Estimates, from a fitted model

For each compound: ML-estimated phonon thermal conductivity [W/(m K)]; ML-estimated room-temperature thermal conductivity [W/mK]
Ba0.92Co3.84Cu0.16Sb12.04 = 2.4 2.82
Ca2 Co1 Ni1 P1 Sb2 = 2.6 13.3
Nd1 Pd1 Sb1 = 2.9 1.62
La5 Te7 = 1.6 1.53
O1 Re1 S1 = 37 18.8
Ge1 Na4 S4 = 1.0 1.40
Cs2 Hg1 Te3 Zn1 = 0.30 0.378
SrMg2P2 = 6.4 6.9
I1 La1 Te1 = 1.2 0.97
BaCa$_{1.6}$Sr$_{0.4}$As$_2$ = 1.6 1.67
Pb$_{0.9}$Sn$_{0.1}$S = 1.0 1.09
Ba5 In2 Sb6 = 0.72 0.84
Al1 Eu1 Sb1 (space group #194) = 2.3 2.78
Sr$_{2.3}$GaGe$_{0.7}$Sb$_3$ = 0.8 1.04
Al1 Se1 = 15 14.3
Be1 K1 Pt2 Sb2 = 2.6 12.2
Cu1 Lu1 O1 Se1 = 2.0 1.98
Ca0.7Na0.3Fe2As2 = 3.0 2.33
CuIn$_{0.12}$Al$_{0.88}$Te$_2$ = 4.6 3.44
Be2 Mg2 Y1 = 7.5 33.1
Mg1 Sb2 Zn2 = 1.5 2.04
RuGe$_{0.3}$Al$_2$Te$_{0.7}$ = 3.6 4.60
CeTlSe2 = 1.3 1.03
Co1 Ge1 V1 = 13 8.7